According to ML-r²SCAN, a crystalline Al3LuC4/a-Al2O3 stack (remark: a learned potential made the glass) has a work of separation W_sep without relaxation of 2.59 J/m².
At the ML-r²SCAN level, a crystalline Ti/a-ZrO2 stack, with 7 interfacial O atoms per nm² (remark: a learned potential made the glass) shows a work of separation W_sep without relaxation of 4.06 J/m².
According to ML-r²SCAN, a largely disordered Lu/a-Al2O3 stack (remark: a learned potential made the glass) has a work of separation W_sep without relaxation of 4.92 J/m².
According to ML-r²SCAN, a crystalline AlC/a-ZrO2 stack (remark: a learned potential made the glass) has a work of separation W_sep without relaxation of 3.33 J/m².
At the ML-r²SCAN level, a Ta3Ca/a-ZrO2 stack (remark: a learned potential made the glass) shows a work of separation W_sep without relaxation of 2.96 J/m².
According to ML-r²SCAN, a crystalline NbZrN2/a-Al2O3 stack (remark: a learned potential made the glass) has a work of separation W_sep without relaxation of 1.16 J/m².
According to ML-r²SCAN, Y3Bi on amorphous SiO2 (remark: a learned potential made the glass) has a work of separation W_sep without relaxation of 2.29 J/m².
At the ML-r²SCAN level, a RhPt/a-HfO2 stack (remark: a learned potential made the glass) shows a work of separation W_sep without relaxation of 1.65 J/m².